# Output of a DFT surrogate (not simulated directly)

Calculations on GaGeF₅ (Immm, no. 71) with ML-r2SCAN meta-GGA yield a me* of 0.73 m_e. Calculations on C₃₀H₂₈S₂ (P1̄, no. 2) with ML-r2SCAN meta-GGA yield a directionally averaged lattice thermal conductivity κl at 300 K for a monoisotopic composition (Peierls–Boltzmann equation, r2SCAN) of 1.66 W/m·K. With ML-r2SCAN+rVV10, we obtain for Fm-3m Al(100) on Pnma SrHfO3(001) (remark: this method failed a lab check) a work of separation per unit area of 1.40 J/m^2. Calculations on Ta₅CrN₃ (Cm, no. 8) with ML-r2SCAN meta-GGA yield a plasma frequency of 2.98 eV. Calculations on monolayer HfS2 on Y(10-10) with ML-r2SCAN+rVV10 with HSE06 band edges (remark: this method failed a lab check) yield an electron Schottky barrier of 0.38 eV. Calculations on SrZrO3/Ba0.5Pb0.5TiO3 on LaScO3(001) with an ML model of a dielectric-dependent hybrid + spin-orbit coupling (remark: this method failed a lab check) yield a valence band offset ΔEv (positive if lower in the second layer) of -1.34 eV. With ML-r2SCAN+rVV10, we obtain for Pmn2₁ Cu₂ZnSiS₄(010) with a Fm3̄m Pt(111) overlayer (remark: this method failed a lab check) a work of separation per unit area of 1.44 J/m^2. Calculations on W₂Mn₃O₈ (C2/c, no. 15) with ML-HSE06 hybrid DFT yield a predicted electronic band gap of 1.80 eV. Calculations on S incorporated on the P sublattice in yttrium pentaphosphide (P2₁/m, no. 11) with ML-HSE06 hybrid DFT (remark: further charges may be stable) yield an E(+/0) - E_VBM of 0.64 eV. Calculations on AcB₃F₁₂ (P3̄c1, no. 165) with ML-r2SCAN meta-GGA yield an electronic dielectric constant of 1.91. Calculations on the (210) surface of MoN2 (P4332) with ML-RPBE yield a DFT (RPBE) adsorption energy for S* of -0.79 eV. Calculations on Ga₂La₂O₇ (110) (C2/m, no. 12) (from the bulk band edges) with ML-r2SCAN meta-GGA yield an IP of 5.90 eV.